Machine-learning estimates, not calculations

Task: estimate the surrogate HSE06 result for Ta on Zr's site next to interstitial Na in monoclinic ZrO2 (remark: shallow levels aren't counted).
Answer: ε(+1/0) referenced to the valence band edge 4.93 eV

Q: What does ML-predicted HSE06 give for lutetium substituting for hafnium paired with interstitial carbon in monoclinic HfO2?
A: The binding energy associated with Lu_Hf(-1) + C_i(+1) → Lu_Hf–C_i(0) is 0.53 eV.

Task: estimate the estimated HSE06 result for the Y_Al-Be_i complex in 2H-AlN.
Answer: binding energy in the neutral charge state 0.46 eV

Q: What does ML-predicted HSE06 give for the Hf_Ga-S_N pair in wurtzite GaN?
A: The binding energy (positive if they attract) (Hf_Ga(+1) + S_N(+1) → Hf_Ga–S_N(+2)) is -0.75 eV.

Task: estimate the ML-estimated HSE06 result for C on Ga's site next to interstitial Cu in β-Ga2O3 (remark: shallow levels aren't counted).
Answer: energy of the +2/0 transition above the valence band top 3.28 eV

Q: What does surrogate HSE06 give for Zn on Al's site next to interstitial N in alpha-Al2O3 (remark: shallow levels aren't counted)?
A: The depth of the +1/0 level below the CBM is 6.05 eV.

Q: What does estimated HSE06 give for Ti on Ga's site next to interstitial Ga in zinc-blende GaSb?
A: The binding energy (positive if they attract) (Ti_Ga(+1) + Ga_i(+1) + 2 e⁻ → Ti_Ga–Ga_i(0)) is 0.47 eV.

Task: estimate the estimated r2SCAN result for vacancy-mediated Ag diffusion in BAs in F-43m (zinc-blende, on B's site, paired with a vacancy of B, charge +1).
Answer: long-range migration barrier 3.29 eV

Q: What does ML-HSE06 give for the Ta_C substitutional defect and the C interstitial side by side in 4H-SiC?
A: The binding energy (positive if they attract) (Ta_C(+1) + C_i(+1) → Ta_C–C_i(+2)) is 0.67 eV.

Q: What does surrogate HSE06 give for Ca substituting for Si next to B substituting for Si in alpha-quartz SiO2 in P3221?
A: The neutral complex dissociation energy is 2.48 eV.

Q: What does ML-estimated HSE06 give for one Na atom in place of a host Si atom immediately neighbouring B at a site normally held by Si in β-Si3N4 in P63/m (remark: shallow levels aren't counted)?
A: The ε(-2/-3) − E_V is 2.63 eV.

Q: What does ML-estimated HSE06 give for Ga substituting Si and migrating via a Si vacancy with charge -2 in silicon?
A: The migration energy is 1.31 eV.

Task: estimate the ML-predicted r2SCAN result for Lu interstitial in charge state +1 in WSe2 in P63/mmc (bulk 2H).
Answer: diffusion barrier 1.8 eV

Q: What does estimated HSE06 give for a Cl atom occupying an As site next to a Si atom occupying a Ga site in zinc-blende GaAs in F-43m?
A: The binding energy (positive if they attract) (Cl_As(0) + Si_Ga(+1) + 2 e⁻ → Cl_As–Si_Ga(-1)) is 0.59 eV.

Task: estimate the ML-estimated r2SCAN result for interstitial Cd in the 0 charge state in tetragonal SrTiO3.
Answer: diffusion barrier 1.1 eV

Q: What does ML-predicted HSE06 give for the O_N-Sr_Si pair in orthorhombic Si2N2O?
A: The binding energy, neutral complex from neutral partners is 5.57 eV.